Machine-learning estimates, not calculations

ML-estimated DFT (r2SCAN) run on 3C-SiC, diffusion of Si-site Sn via Si vacancies, doubly negative finished: migration barrier = 3.67 eV
ML-hybrid DFT (HSE06) run on monoclinic HfO2 in P21/c, F on O's site next to interstitial Na finished: binding energy E_b (> 0 is attractive) for F_O^{1+} + Na_i^{1-} ⇌ (F_O–Na_i)^{0} = 0.69 eV
ML-hybrid DFT (HSE06) run on θ-Al2O3 in C2/m, Mo on Al's site next to Si on Al's site finished: binding energy E_b (> 0 is attractive) for Mo_Al^{1-} + Si_Al^{1+} ⇌ (Mo_Al–Si_Al)^{0} = 0.75 eV
surrogate hybrid DFT (HSE06) run on Si, (Be_i + C_i) complex finished: binding energy E_b (> 0 is attractive) for Be_i^{0} + C_i^{0} ⇌ (Be_i–C_i)^{0} = 2.11 eV